Within ML-r²SCAN+rVV10, melt-quenched amorphous Sn<sub>0.08</sub>Ge<sub>0.13</sub>Se<sub>0.79</sub> (remark: a learned potential made the glass) is found to have a Young's modulus of 14 GPa.
The (100) surface plane of MnGaPt (P4/nmm, tetragonal) was studied in ML-DFT (r2SCAN), where its work function equals 4.3 eV.